C₅H₃Br₂N (#62) / ML-r²SCAN+rVV10 / conduction-band effective mass along c: 4 m_0
Cs₄Li₂CuSi₂O₈ (#136) / ML-r²SCAN / conduction-band effective mass along c: 21 m_0
Sr₂InSbTe₅ (#36) / ML-r²SCAN+rVV10 / conduction-band effective mass along c: 0.26 m_0
BiMgTi(PO₄)₃ (#160) / ML-r²SCAN / conduction-band effective mass along c: 16 m_0
Ba₄Ca₃Zn₄CdF₂₄ (#9) / ML-r²SCAN / conduction-band effective mass along c: 0.6 m_0
Zn4Ni5Te3O18 (C2/c) / ML-r²SCAN+U / conduction-band effective mass along c: 0.3 m_0
YAgF5 (C2/c) / ML-r²SCAN / conduction-band effective mass along c: 3 m_0
RbU₂O₅F (#123) / ML-r²SCAN+U / conduction-band effective mass along c: 5 m_0
SrHg₄V₄O₁₅ (#36) / ML-r²SCAN / conduction-band effective mass along c: 1.3 m_0
CsKRbHgH₅ (#9) / ML-r²SCAN / conduction-band effective mass along c: 0.7 m_0
Ir2NiWO6 (P21/c) / ML-r²SCAN+U / conduction-band effective mass along c: 1.5 m_0
SnSeS (#31) / ML-r²SCAN+rVV10 / conduction-band effective mass along c: 0.4 m_0
ordered Li₂Cd₀.₅Zn₀.₅PbS₄ (#111) / ML-r²SCAN / conduction-band effective mass along c: 0.4 m_0
La₉Ag₂Ge₃AuO₂₁ (#173) / ML-r²SCAN / conduction-band effective mass along c: 0.7 m_0
TiV4O8 (P63/mmc) / ML-r²SCAN / conduction-band effective mass along c: 8 m_0
Sc₂SN₂ (#148) / ML-r²SCAN / conduction-band effective mass along c: 1.2 m_0
Rb₃PtO₄ (#139) / ML-r²SCAN / conduction-band effective mass along c: 19 m_0
LuSCl (#59) / ML-r²SCAN+rVV10 / conduction-band effective mass along c: 1.9 m_0
InRhO₃ (#194) / ML-r²SCAN / conduction-band effective mass along c: 0.5 m_0
CsNa₂Cu₃Sb₂ (#166) / ML-r²SCAN+rVV10 / conduction-band effective mass along c: 0.6 m_0
Ca₃WO₆ (#148) / ML-r²SCAN+U / conduction-band effective mass along c: 2.5 m_0
NaCdInBr₆ (#163) / ML-r²SCAN+rVV10 / conduction-band effective mass along c: 0.6 m_0
ZnP₂O₆ (#14) / ML-r²SCAN / conduction-band effective mass along c: 0.5 m_0
Rb₃Zn₂HCl₆ (#139) / ML-r²SCAN / conduction-band effective mass along c: 0.8 m_0